These calculated values have been blurred a little, so none is exact

Q: What does approximate HSE06 give for aluminum at a zirconium site next to a Ca_Zr substitution in monoclinic ZrO2 (remark: the host may rearrange around Al_Zr–Ca_Zr(-1))?
A: The transition level above valence band (-1/-3) is 1.94 eV.

Task: estimate the approximate HSE06 result for C on Si's site next to a vacancy of N in beta-Si3N4 (space group P63/m) (remark: C_Si–v_N can rearrange into a lower defect).
Answer: (+3/+1) level measured from the valence band maximum 0.11 eV